Surrogate-model predictions

2H-MoS2 [#194], selenium–calcium complex (Se(S)–Ca(Mo)); ML-estimated HSE (remark: shallow levels aren't counted); (1-/2-) double acceptor level above the valence band: 0.64 eV
HfSiO4 [I41/amd], C on O's site next to In on Si's site; surrogate HSE; E_bind (positive means attraction) for C(O) (q = +4) + In(Si) (q = -1) -> (C(O)-In(Si)) (q = +3): 3.47 eV